Q: What does ML-r²SCAN with hybrid band edges give for amorphous Nb0.6Hf0.4O2.3 on GaN (remark: a learned potential made the glass; this method failed a lab check)?
A: The CBO (Nb$_{0.6}$Hf$_{0.4}$O$_{2.3}$ relative to GaN) is 0.98 eV.

Task: estimate the ML-r²SCAN with hybrid band edges result for Ga$_{2}$AsSb with an a-Ti$_{0.9}$P$_{0.1}$O$_{2.05}$ overlayer (remark: a learned potential made the glass; this method failed a lab check).
Answer: CBO (Ti$_{0.9}$P$_{0.1}$O$_{2.05}$ relative to Ga$_{2}$AsSb) 1.14 eV

Task: estimate the ML-r²SCAN with hybrid band edges result for 4H-SiC with an a-Ti$_{0.7}$Tb$_{0.3}$O$_{1.13}$N$_{0.48}$ overlayer (remark: a learned potential made the glass; this method failed a lab check; 4f levels left out).
Answer: CBO (Ti$_{0.7}$Tb$_{0.3}$O$_{1.13}$N$_{0.48}$ relative to 4H-SiC) -0.78 eV

Q: What does ML-r²SCAN with hybrid band edges give for Ga$_{2}$AsP with an a-Be$_{0.5}$Ta$_{0.5}$O$_{1.07}$N$_{0.46}$ overlayer (remark: a learned potential made the glass; this method failed a lab check)?
A: The CBO (Be$_{0.5}$Ta$_{0.5}$O$_{1.07}$N$_{0.46}$ relative to Ga$_{2}$AsP) is 0.64 eV.